Learned estimates of DFT results for possibly hypothetical materials:

## amorphous Al51Nb49 oxide
ML-r2SCAN+rVV10 results
remark: a learned potential made the glass
E_form: -3.0 eV per atom

## Zr15.8Ba12.8Te9O62.4 glass
ML-r2SCAN+rVV10 results
remark: a learned potential made the glass
E_form: -2.9 eV per atom

## Al34.9B3.2Ti1.6O60.3 glass
ML-r2SCAN+rVV10 results
remark: a learned potential made the glass
E_form: -3.2 eV per atom

## amorphous Ti75Ge21Si4 oxide
ML-r2SCAN+rVV10 results
remark: a learned potential made the glass
E_form: -2.9 eV per atom

## Sn18.5Ga8.8Ta6.4O66.3 glass
ML-r2SCAN+rVV10 results
remark: a learned potential made the glass
E_form: -2.1 eV per atom

## SiN:H glass (37 at.% Si, 32 at.% N and 31 at.% H, 2.305 g/cm3)
ML-r2SCAN+rVV10 results
remark: a learned potential made the glass
E_form: -0.6 eV per atom

## amorphous Ge37Zr32In31 oxide
ML-r2SCAN+rVV10 results
remark: a learned potential made the glass
E_form: -2.4 eV per atom

## Nb14.5Hf9.4Ta5.1La1.2O69.7 glass
ML-r2SCAN+rVV10 results
remark: a learned potential made the glass
E_form: -3.2 eV per atom

## glassy iron-platinum-phosphorus (57 at.% Fe, 34 at.% Pt and 9 at.% P)
ML-r2SCAN meta-GGA results
remark: a learned potential made the glass
E_form: -0.2 eV per atom

## amorphous Mg53Si35N12 oxynitride with 15% N
ML-r2SCAN+rVV10 results
remark: a learned potential made the glass
E_form: -2.6 eV per atom

## GeBN:H glass (12 at.% Ge, 70 at.% B, 7 at.% N and 11 at.% H, 2.358 g/cm3)
ML-r2SCAN+rVV10 results
remark: a learned potential made the glass
E_form: 0.1 eV per atom

## glassy iron-zirconium-boron (53 at.% Fe, 8 at.% Zr and 39 at.% B)
ML-r2SCAN meta-GGA results
remark: a learned potential made the glass
E_form: -0.1 eV per atom

## In33.1Zn6.4K3O57.5 glass
ML-r2SCAN+rVV10 results
remark: a learned potential made the glass
E_form: -1.7 eV per atom

## amorphous In39Te61
ML-r2SCAN+rVV10 results
remark: a learned potential made the glass
E_form: -0.3 eV per atom

## amorphous Hf28Zr26Al25Sc21 oxide
ML-r2SCAN+rVV10 results
remark: a learned potential made the glass
E_form: -3.6 eV per atom

## amorphous Mg89Ti11 oxide
ML-r2SCAN+rVV10 results
remark: a learned potential made the glass
E_form: -2.9 eV per atom

## glassy cobalt-molybdenum-germanium (81 at.% Co, 7 at.% Mo and 12 at.% Ge)
ML-r2SCAN meta-GGA results
remark: a learned potential made the glass
E_form: 0.1 eV per atom

## indium-germanium-tellurium-selenium glass (27 at.% In, 10 at.% Ge, 42 at.% Te and 21 at.% Se)
ML-r2SCAN+rVV10 results
remark: a learned potential made the glass
E_form: -0.3 eV per atom

## tungsten-silicon-sulfur glass (56 at.% W, 12 at.% Si and 32 at.% S)
ML-r2SCAN+rVV10 results
remark: a learned potential made the glass
E_form: -0.1 eV per atom

## Si30.6Al4.8Ca4.8O32.2N27.4 glass
ML-r2SCAN+rVV10 results
remark: a learned potential made the glass
E_form: -2.1 eV per atom

## amorphous Al58In24B18 oxide
ML-r2SCAN+rVV10 results
remark: a learned potential made the glass
E_form: -2.7 eV per atom

## Si24.8Ca12.8O62.4 glass
ML-r2SCAN+rVV10 results
remark: a learned potential made the glass
E_form: -3.1 eV per atom

## Y18.7Zr11.3Ba5.8Al3.1O61.1 glass
ML-r2SCAN+rVV10 results
remark: a learned potential made the glass
E_form: -3.7 eV per atom

## glassy cobalt-iron-boron (76 at.% Co, 4 at.% Fe and 20 at.% B)
ML-r2SCAN meta-GGA results
remark: a learned potential made the glass
E_form: 0.0 eV per atom

## amorphous Lu55Ta34Hf11 oxide
ML-r2SCAN+rVV10 results
remark: a learned potential made the glass
E_form: -3.5 eV per atom

## amorphous Si58Cu25H17 at 1.885 g/cm³
ML-r2SCAN+rVV10 results
remark: a learned potential made the glass
E_form: 0.2 eV per atom

## amorphous In68Ga24Si8 oxide
ML-r2SCAN+rVV10 results
remark: a learned potential made the glass
E_form: -1.9 eV per atom

## amorphous Al57Ba38Si5 oxide
ML-r2SCAN+rVV10 results
remark: a learned potential made the glass
E_form: -3.2 eV per atom

## glassy ZrCu
ML-r2SCAN meta-GGA results
remark: a learned potential made the glass
E_form: 0.0 eV per atom

## glassy cobalt-zirconium-molybdenum-carbon (68 at.% Co, 20 at.% Zr, 5 at.% Mo and 7 at.% C)
ML-r2SCAN meta-GGA results
remark: a learned potential made the glass
E_form: 0.0 eV per atom

## amorphous Bi50Nb40Hf10 oxide
ML-r2SCAN+rVV10 results
remark: a learned potential made the glass
E_form: -2.3 eV per atom

## amorphous Ga71Sn18Mg11 oxide
ML-r2SCAN+rVV10 results
remark: a learned potential made the glass
E_form: -2.0 eV per atom